amorphous Si50Al50 oxynitride with 19% N | ML-r2SCAN with HSE06's shift (remark: a learned potential made the glass; this method failed a lab check) | predicted Tauc gap 5.66 eV
Hg₀.₂₅Cd₀.₅₆₂₅Mg₀.₁₈₇₅Te/Cd₀.₃₇₅Hg₀.₆₂₅Te heterostructure on a (001) CdTe substrate | ML-HSE06 with spin–orbit coupling (remark: this method failed a lab check) | conduction band offset of Hg₀.₆₂₅Cd₀.₃₇₅Te with respect to Hg₀.₂₅Cd₀.₅₆₂₅Mg₀.₁₈₇₅Te -0.59 eV